compound & space group & system & theory & remark & result \\
\hline
film of orthorhombic nickel monosilicide (111) on orthorhombic barium iodide (101) & - & - & ML-r²SCAN+rVV10 & this method failed a lab check & work of separation per unit area 0.69 J/m^2 \\
cubic Sc$_{3}$InN(100)/orthorhombic calcium zirconate (100) & - & - & ML-r²SCAN+rVV10 with HSE06 band edges & this method failed a lab check & n-type Schottky barrier 0.81 eV \\
Cu$_{3}$Au(111) coating on baddeleyite-type hafnium oxide (111) & - & - & ML-r²SCAN+rVV10 with HSE06 band edges & - & n-type Schottky barrier 1.92 eV \\
In$_{0.125}$Al$_{0.25}$Ga$_{0.625}$N/Ga$_{0.5}$Al$_{0.5}$N heterojunction, coherently strained to (0001)-oriented GaN & - & - & ML-HSE06+SOC & this method failed a lab check & VBO (In$_{0.125}$Al$_{0.25}$Ga$_{0.625}$N relative to Al$_{0.5}$Ga$_{0.5}$N) 0.30 eV \\
monolayer SnO on Au(100) & - & - & ML-r²SCAN+rVV10 & - & unrelaxed W$_{sep}$ 1.31 J/m^2 \\
ordered WSe$_{0.5}$S$_{1.5}$ & P-6m2, no. 187 & V$_{W}^{0}$, tungsten chemical potential at its upper limit & ML-r²SCAN+rVV10 & - & formation enthalpy 6.17 eV \\
Ag(111) on PtSi(210) (MnP structure) & - & - & ML-r²SCAN+rVV10 & this method failed a lab check & interface separation energy 2.12 J/m^2 \\
Ta$_{2}$Co contact on zinc oxide (000-1) & - & - & ML-r²SCAN with HSE06 band edges & this method failed a lab check & n-type Schottky barrier 0.06 eV \\
VAu$_{2}$ contact on CdZnTe$_{2}$(001) & - & - & ML-r²SCAN & - & interfacial energy γ 0.70 J/m^2 \\
Cr$_{3}$PdPt(103) slab & I4mm, no. 107 & - & ML-RPBE & - & RPBE adsorption energy of Cl -1.63 eV \\
Na4MnOF4 & I4/mmm & - & ML-r²SCAN & - & shear modulus μ 39.9 GPa \\
CaSiO3 & P-1 & interstitial O & ML-HSE & further charges may be stable & transition level ε(0/+) measured from the VBM 1.06 eV \\
Sr$_{8}$Mn$_{15}$AuSb$_{16}$ & Cm, no. 8 & - & ML-r²SCAN+rVV10 & - & B$_{0}$ 45.8 GPa \\
β-Al$_{1.25}$In$_{0.5}$Ga$_{0.25}$O$_{3}$/β-Al$_{0.5}$In$_{0.25}$Ga$_{1.25}$O$_{3}$ heterojunction, coherently strained to (−201)-oriented β-AlIn$_{0.25}$Ga$_{0.75}$O$_{3}$ & - & - & an ML model of a dielectric-dependent hybrid+SOC & this method failed a lab check & VBO (β-Al$_{1.25}$In$_{0.5}$Ga$_{0.25}$O$_{3}$ relative to β-Al$_{0.5}$In$_{0.25}$Ga$_{1.25}$O$_{3}$) -0.05 eV \\
LiIn$_{2}$PS$_{2}$ & I-4m2, no. 119 & Sn$_{P}$, in the growth limit that most favours this defect & ML-r²SCAN with HSE06 band edges & further charges may be stable & defect formation energy E^f for a mid-gap Fermi level 1.27 eV \\
yttrium indium oxide/Sr$_{0.5}$Ba$_{0.5}$ZrO$_{3}$ heterojunction, coherently strained to (001)-oriented PbZrO$_{3}$ & - & - & an ML model of a dielectric-dependent hybrid+SOC & this method failed a lab check & CBO (Ba$_{0.5}$Sr$_{0.5}$ZrO$_{3}$ relative to YInO$_{3}$) 0.38 eV \\